Neural-network predictions for known or invented materials (not first-principles results)

Cu3Ta/a-ZrO2 interface / ML-r2SCAN (remark: a learned potential made the glass; this method failed a lab check) / effective work function of the metal on the dielectric: 4.01 eV
crystalline La on amorphous Al2O3 / ML-r2SCAN (remark: a learned potential made the glass; this method failed a lab check) / effective work function of the metal on the dielectric: 3.40 eV